Values estimated by a neural network for known or invented materials.

[an ML model of the study of adsorption in HSE06+D4 (starting from r2SCAN's structures)] ThPt3(130) surface [Cmcm, No. 63]: HSE06+D4 adsorption energy of hydrogen = -0.66 eV